Estimates from a network trained on simulations for real and hypothetical materials (not simulated directly).

Calculations on LiFeV(As$_2$O$_7$)$_2$ in P1 with ML-r2SCAN+U yield a mean electron effective mass of 11.1 m_e. Calculations on amorphous N27Fe49P24 with ML-DFT (r2SCAN) (remark: a learned potential made the glass) yield a formation energy of -0.04 eV/atom. Calculations on Na6PoO6 in R-3 with ML-hybrid DFT (HSE06) yield an estimated band gap of 2.73 eV. Calculations on the Hg$_x$Zn$_{1-x}$Se (x = 0.3125)–In$_{0.5}$Al$_{0.5}$As$_{0.75}$P$_{0.25}$ heterointerface on InP(001) with ML-HSE06+SOC (remark: this method failed a lab check) yield a hole barrier from the first layer into the second of -0.21 eV. Calculations on the (010) surface of PbMnO3 in P2/c (from the bulk band edges) with ML-DFT (r2SCAN) yield an ionization energy of 5.23 eV. With ML-r2SCAN+rVV10, we obtain for neutral Va$_{Mg}$ in MgAs$_2$ in Pa-3 (Mg-rich) a formation energy of 3.42 eV. Calculations on Be$_{10}$Ge$_5$Bi in Amm2 with ML-DFT (r2SCAN) yield a plasma frequency of 4.26 eV. With ML-r2SCAN+rVV10, we obtain for the (01-12) face of MgSeS$_3$ in R3c a surface energy of 0.37 J/m2. Calculations on K5VO4F2 in Amm2 with ML-DFT (r2SCAN) yield an estimated band gap of 4.13 eV. Calculations on the (103) face of Ba$_3$Mn$_2$O$_7$ in I4/mmm (from the bulk band edges) with ML-hybrid DFT (HSE06) yield an ionization energy of 5.39 eV. Calculations on Cs$_3$P$_7$ in P4$_1$ with ML-r2SCAN and r2SCAN+rVV10 yield a static dielectric constant of 6.9. Calculations on Ca$_5$Mg$_7$Zn$_2$In$_2$ in P2$_1$/m with ML-DFT (r2SCAN) yield an estimated band gap of 0.00 eV. With ML-DFT (r2SCAN), we obtain for CaFeAsF2 in P63mc (remark: without LO-TO splitting) a highest zone-center phonon frequency of 408 cm-1. With ML-DFT (r2SCAN), we obtain for the (010) face of Hg$_4$Te$_3$O in Pmn2$_1$ a surface energy of 0.11 J/m2. With ML-r2SCAN+U and HSE06, we obtain for NiHfTeO$_6$ in P-31c a static dielectric constant of 13.3. Calculations on SiIr$_4$Fe$_3$ in I4/mmm with ML-DFT (r2SCAN) yield a shear modulus of 115 GPa. Calculations on paired Ga-on-S and S-on-Ga antisites in Ga$_3$S$_7$ in P-1 (charge: 0) with ML-r2SCAN+rVV10 yield an energy to exchange two nearby atoms of 2.51 eV. With ML-DFT (r2SCAN), we obtain for Ir in Ni at 550 K a free energy of segregation to grain boundaries of -0.21 eV. Calculations on a-Fe$_{0.78}$Ni$_{0.14}$B$_{0.08}$ with ML-DFT (r2SCAN) (remark: a learned potential made the glass; the modulus is about 15% above a fully relaxed glass's) yield a Young's modulus of 148 GPa. With ML-r2SCAN+rVV10, we obtain for Ce(001) on HfN(001) (rock salt structure) (remark: this method failed a lab check) a work of separation of 2.41 J/m². With ML-hybrid DFT (HSE06), we obtain for GaV$_3$O$_9$ in C2/c an estimated band gap of 3.94 eV. Calculations on the CuZn/AlN(10-10) metal-semiconductor junction with ML-r2SCAN with HSE06 band edges (remark: this method failed a lab check) yield an electron barrier of 2.93 eV. With ML-r2SCAN+rVV10, we obtain for melt-quenched amorphous Ge$_{0.3}$Sb$_{0.32}$Se$_{0.38}$ (remark: a learned potential made the glass) a formation energy of -0.04 eV/atom. Calculations on the (001) face of KBaAsO$_4$ in Pnma with ML-DFT (r2SCAN) yield a surface energy of 0.53 J/m2. With ML-r2SCAN+rVV10, we obtain for the interface between CuAu(101) and β-NaFeO2-type LiGaO$_2$(100) (remark: this method failed a lab check) a work of separation of 1.48 J/m². With ML-r2SCAN+rVV10, we obtain for KAgS in P2$_1$/m a mean electron effective mass of 0.39 m_e. Calculations on BeP2O6 in C2221 with ML-DFT (r2SCAN) yield an estimated band gap of 6.99 eV. With ML-DFT (r2SCAN), we obtain for the (100) face of Mo$_2$Sr$_3$ in I-43d a surface energy of 0.45 J/m2. Calculations on the Au(110)/single-layer SnO junction with ML-r2SCAN+rVV10 with HSE06 band edges (remark: this method failed a lab check) yield an electron barrier of 1.60 eV. With ML-r2SCAN+rVV10, we obtain for KF(100) [Fm-3m] on top of CdO(100) [Fm-3m] (remark: this method failed a lab check) a work of separation of 0.50 J/m². Calculations on AsS in P2$_1$/c with ML-r2SCAN+rVV10 yield an estimated band gap of 1.92 eV. Calculations on Mg$_7$Zr$_{21}$Co$_3$Ge$_9$ in P6mm with ML-DFT (PBEsol) yield a shear modulus of 56 GPa.